Read every value below as a machine-learned estimate of what the stated method would give, not as a calculation or measurement. Some random noise has been added.

According to ML-estimated r2SCAN, the segregation energy (energy change on moving the dopant from inside the semiconductor to its most stable interface site) for an interstitial Cl atom at the Si(001) face beneath a layer of TaGe2 (remark: an idealized interface) equals -1.82 eV.
For a single C atom replacing Si at the CaAl2/Si(001) interface (remark: an idealized interface), the segregation energy (final minus initial energy as the dopant leaves the semiconductor interior for the best interface site) expected from ML-estimated r2SCAN is about -0.3 eV.
The entry for the Au interstitial in the interfacial region of Li/SiGe(001) (remark: an idealized interface) records the ML-estimated r2SCAN segregation energy (energy change on moving the dopant from inside the semiconductor to its most stable interface site) as about -3.89 eV.
For reference, the ML-estimated r2SCAN segregation energy for a single H interstitial at the interface between Nb3Ga and Si(111) (remark: an idealized interface) is -1.1 eV.
Our ML-estimated r2SCAN estimate of the solute segregation energy (energy with the dopant at its preferred interface site less that with it in the semiconductor) for the Ta3Au/Si(110) heterointerface hosting an interstitial Nb atom (remark: an idealized interface) is about -2.3 eV.
Using ML-estimated r2SCAN, we find that the interfacial segregation energy for a single B interstitial at the interface of SiGe(110) with an overlayer of TiSi2 (C54) (remark: an idealized interface) is about -3.7 eV.
The ML-estimated r2SCAN segregation energy per atom (most stable interface position minus a position inside the semiconductor) for an extra Li atom between lattice sites at the Nb3Ge (A15)/Si(001) interface (remark: an idealized interface) is about -0.97 eV.
ML-estimated r2SCAN best-site segregation energy (interface minus semiconductor interior) for a single Te atom replacing Ge in the interfacial region of amorphous Zr0.8Sc0.2O1.9/Ge(001) (remark: an idealized interface; a learned potential made the glass): about -1.4 eV.
Applied to the Na/Si(001) heterointerface hosting a single Na interstitial (remark: an idealized interface), ML-estimated r2SCAN gives the interfacial segregation energy (energy at the preferred interface site, taking the semiconductor interior as zero) as about -0.8 eV.
The value we adopt for the ML-estimated r2SCAN dopant segregation energy (best interface site relative to the semiconductor interior, negative if the interface is preferred) of interstitial O in the interfacial region of AuCu/Si(001) (remark: an idealized interface) is about -0.25 eV.
The ML-estimated r2SCAN number for the segregation energy per dopant atom of one Mg atom in place of a host Ge atom at the amorphous La0.6Al0.4O1.5/Ge(001) interface (remark: an idealized interface; a learned potential made the glass) is about -2.5 eV.
Within the ML-estimated r2SCAN approximation, the segregation energy (final minus initial energy as the dopant leaves the semiconductor interior for the best interface site) for Mg at a site normally held by Si at the plane of contact between Cr3Ga and Si(110) (remark: an idealized interface) takes the value -3.1 eV.
Note that the ML-estimated r2SCAN minimum segregation energy (interface minus semiconductor interior, at the most favourable site) for an interstitial Ru atom at the ScGe/Ge(001) interface (remark: an idealized interface) is about -1.5 eV.
